Surrogate-model predictions

## Fm-3m YP(100) on P63/mmc CuAlO2(10-10)
ML-r²SCAN+rVV10 results
remark: this method failed a lab check: work of separation
work of separation: 0.69 J/m²

## Fm-3m Pb(100) on I-42d ZnSnP2(110)
ML-r²SCAN+rVV10 results
remark: this method failed a lab check: work of separation
work of separation: 0.82 J/m²

## Pd(111) on N-ended TaN(11−21) (ε-TaN structure)
ML-r²SCAN+rVV10 results
remark: this method has passed no lab check, and failed one on pairs that react
work of separation: 3.14 J/m²

## tetragonal TaRu(101)/trigonal Co₂AlSi₂(01-11) stack
ML-r²SCAN+rVV10 results
work of separation: 3.83 J/m²

## γ-Ni(100)/orthorhombic Ag₂O₃(010) stack
ML-r²SCAN+rVV10 results
remark: this method failed a lab check: work of separation
work of separation: 5.41 J/m²

## Pd(111) on Ru-ended RuSi(111) (caesium chloride structure)
ML-r²SCAN+rVV10 results
remark: this method has passed no lab check, and failed one on pairs that react
work of separation: 3.61 J/m²

## I4/mcm Fe2B(001) on Pnma Ca2Sn(001)
ML-r²SCAN+rVV10 results
remark: this method failed a lab check: work of separation
work of separation: 1.96 J/m²

## IrO₂(110) covered by Y(0001)
ML-r²SCAN+rVV10 results
remark: this method has passed no lab check, and failed one on pairs that react
work of separation: 5.93 J/m²

## face-centered cubic Pd(111)/cubic AuZn(100) stack
ML-r²SCAN+rVV10 results
work of separation: 3.71 J/m²

## P4/mbm Hf3Ge2(100) on Pm-3m TbZn(110)
ML-r²SCAN+rVV10 results
work of separation: 2.76 J/m²

## P63/mmc MoTe2(0001) on R-3c AlF3(01-12)
ML-r²SCAN+rVV10 results
work of separation: 0.2 J/m²

## rhombohedral PdCoO₂(01-12)/tetragonal InGaP₂(100) [zincblende (110)] stack
ML-r²SCAN+rVV10 results
remark: this method failed a lab check: work of separation
work of separation: 1.16 J/m²

## orthorhombic Ru₂Si(100)/cubic Ir(100) stack
ML-r²SCAN+rVV10 results
work of separation: 5.68 J/m²

## MgCu2-type YPt₂(111)/cubic YIr₂(111) stack
ML-r²SCAN+rVV10 results
work of separation: 4.8 J/m²

## antifluorite Ir₂P(110)/B1 HoS(100) stack
ML-r²SCAN+rVV10 results
work of separation: 2.48 J/m²

## hexagonal Nb₄AlC₃(0001)/bct In(110) stack
ML-r²SCAN+rVV10 results
work of separation: 2.91 J/m²